Estimates, from a fitted model

# ML-estimated C11 [GPa]; ML-estimated thermal conductivity [W m⁻¹ K⁻¹]; ML-estimated bulk modulus [GPa]; ML-estimated elastic modulus E [GPa]
Ca0.1Sr0.9F2 is 128 4.1 72 90
Ta0.2W0.8 (space group Im-3m) is 477 130 289 370
Tb2Ti2Te7 is 83 1.5 40.0 60
ScGaO3 is 302 12 197 240
cesium magnesium fluoride is 84 2.3 44.4 65
Tb5Ga3 is 106 2.5 60 80
TaNi is 293 25 210 210
Gd0.6Mo0.4 (space group Im-3m) is 94 6.7 61 63
Sc0.6In1.4O3 is 270 10 181 190
PrTe12Ru4 (space group Im-3) is 149 1.9 84 110
BaNa2NiF6 is 107 1.9 56 76
BiBr6KRb2 is 26.8 0.36 13.5 17
Hf0.79La0.21O1.909 is 325 2.5 179 240
silver hydride is 83 3.5 55 52
Zr2C is 267 33 138 160
PrSi6 is 148 13 91 120